crystal & symmetry & system & functional & remark & result \\
\hline
CoAl(110) on KTaO3(110) (cubic perovskite structure) & - & - & ML-r2SCAN+rVV10 with HSE06 band edges & - & Schottky barrier Φ_n -0.30 eV \\
Al3TiTa4Ca2 & No. 115 & - & ML-r²SCAN & - & heat of formation -0.07 eV per atom \\
Al2Cd2S5 & No. 164 & - & ML-r²SCAN & - & ε_s 10.5 \\
Zn2MgAs2 & No. 142 & - & ML-r2SCAN+rVV10 & - & heat of formation -0.39 eV per atom \\
Zn2CaF6 & No. 62 & (210) slab & ML-r²SCAN & - & valence band maximum below the vacuum level 7.76 eV \\
Sn2KBr5 & No. 140 & - & ML-r2SCAN and r2SCAN+rVV10 & - & ε_s 32.7 \\
P15H8N2OS & P2/c & - & ML-r2SCAN+rVV10 & - & average electron effective mass 2.8 mₑ \\
Cd8GeSi2As2Se7 & No. 31 & - & ML-r²SCAN & - & B_0 51.4 GPa \\
crystalline TaZrN2 on amorphous Al2O3 & - & - & ML-r²SCAN & a learned potential made the glass; this method failed a lab check & effective metal work function 4.53 eV \\
PdBiSbO6 & No. 163 & Bi(i), under the most favorable growth conditions for the defect & ML-r2SCAN with HSE06 band edges & further charges may be stable & E_form (E_F at midgap) 3.80 eV \\
LiTaW3N6 & P31c & - & ML-GGA-PBEsol & - & estimated band-gap energy 0.00 eV \\
ordered Al1.5In1.5Zn3N & No. 1 & - & ML-r²SCAN & - & average linear thermal expansion coefficient at room temperature 16.3 ×10⁻⁶ K⁻¹ \\
YPt2 (111) [Fd-3m] on top of BN (0001) [P6_3/mmc] & - & - & ML-r2SCAN+rVV10 with HSE06 band edges & this method failed a lab check & Schottky barrier Φ_n 2.07 eV \\
ZrSc3SbPIrC & No. 71 & - & ML-r²SCAN & - & heat of formation -1.09 eV per atom \\
Sb2Se9 & No. 2 & (10-1) slab & an ML model of the study of adsorption in HSE06 (starting from r2SCAN+rVV10's structures) & - & E_ads of CO (HSE06) -0.02 eV \\
SnKTe2 & No. 164 & (01-12) slab & ML-r2SCAN+rVV10 & - & specific surface energy 0.28 J/m² \\
Fe3O7P & No. 160 & O(i) & ML-r2SCAN with HSE06 band edges & further charges may be stable & (0/1-) charge transition level above the VBM 2.36 eV \\
KAg3GeMo2O10 & No. 88 & Rh(i), under the most favorable growth conditions for the defect & ML-r2SCAN with HSE06 band edges & further charges may be stable & E_form (E_F at midgap) 3.84 eV \\
ZnMgS (Zn content 18.75%)/GaAsSb (Sb content 43.75%), pseudomorphic on Ge(110) & - & - & ML-HSE06+SOC & this method failed a lab check & conduction band lineup (GaAs0.5625Sb0.4375 measured from Zn0.1875Mg0.8125S) -0.36 eV \\
amorphous Sc–Hf–Al–Cu (63 at.% Sc, 22 at.% Hf, 10 at.% Al and 5 at.% Cu) & - & - & ML-r²SCAN & a learned potential made the glass; the modulus is about 15% above a fully relaxed glass's & elastic modulus 64 GPa \\
β-Al0.75In0.25GaO3/β-(Al0.375Ga0.625)2O3, pseudomorphic on β-Al0.25Ga1.75O3(001) & - & - & an ML model of a dielectric-dependent hybrid+SOC & this method failed a lab check & valence band lineup (β-Al0.75In0.25GaO3 measured from β-Al0.75Ga1.25O3) 0.03 eV \\
Pt(001) on SrF2(111) (fluorite structure) & - & - & ML-r2SCAN+rVV10 with HSE06 band edges & - & Schottky barrier Φ_n 4.63 eV \\
Pd2Ga2Y5Ca2 & No. 111 & - & ML-r²SCAN & - & intraband plasma frequency 1.84 eV \\
CaIn2O4 & Cccm & - & ML-r²SCAN & - & ε_s 18.6 \\